Estimates, from a fitted model

Table. ML-estimated modulus of elasticity [GPa].
Zr₀.₇₂Nb₀.₂₈C = 446
CoNiSb (#225) = 147
Ti₀.₈₄V₀.₁₆O = 246
Tm₄Pd₄P₃ = 132
Fe₀.₉₄Ni₀.₀₆ = 189
ZrAu5 = 113
Nb0.99Ta0.01C0.964 = 476
WC₈Br₄O₂ = 16.8
Ta₂S₅ = 70
Co(CP)₂ = 171
Ga₀.₂₄Al₀.₅₆Zn₆.₃₂W₀.₈₈ = 133
Ta1.31Hf0.69AlC = 295
MnFe₃S = 158
NbNiP (#62) = 274
Zr₂GaN = 238
Ta₀.₉₅Nb₀.₀₅B₀.₉₉ = 524